Surrogate-model predictions

When the first-neighbour pair formed by a single Mn interstitial and Co at an interstitial site in m-HfO2 is calculated with ML-estimated HSE06 (remark: shallow levels aren't counted), the (-1/-2) level measured from the valence band maximum is 5.2 eV. We ran ML-estimated r2SCAN on interstitial N [-1] in SiC (space group F-43m) (3C) and found that its energy barrier for diffusion (excluding formation) is 2.31 eV. We ran ML-estimated HSE06 on the N_O-Y_Al pair in theta-Al2O3 (space group C2/m) and found that its binding energy (positive if they attract) (N_O(+3) + Y_Al(+1) → N_O–Y_Al(+4)) is 0.2 eV. We ran surrogate r2SCAN on Mo_int in charge state +3 in monoclinic ZrO2 and found that its activation energy for migration is 2.49 eV. We ran estimated HSE06 on the P_Si-K_i complex in β-Si3N4 and found that its binding energy (positive if they attract) (between neutral defects) is 3.8 eV. We ran surrogate HSE06 on substitutional carbon on the nitrogen sublattice paired with a nitrogen interstitial in wurtzite GaN and found that its binding energy for C_N(-1) + N_i(0) → C_N–N_i(-1) is 0.4 eV. When interstitial Li next to interstitial Si in silicon is calculated with estimated HSE06 (remark: shallow levels aren't counted), the +3/+1 thermodynamic level (from VBM) is 0.13 eV. When P on Ge's site next to interstitial Mn in SiGe, ordered as zinc blende (the real alloy is random) is calculated with estimated HSE06, the binding energy for all-neutral constituents is 0.42 eV. We ran ML-predicted HSE06 on the Na_Zr-Cr_i pair in HfZrO4 (space group Pc) (an ordered alloy) and found that its binding energy of the complex formed via Na_Zr(-3) + Cr_i(0) → Na_Zr–Cr_i(-3) is 0.51 eV. When a nearest-neighbor pair of a V_N vacancy and Re at an Al site in wurtzite AlN (space group P63mc) is calculated with ML-predicted HSE06 (remark: shallow levels aren't counted), the transition level above valence band (-2/-3) is 5.6 eV.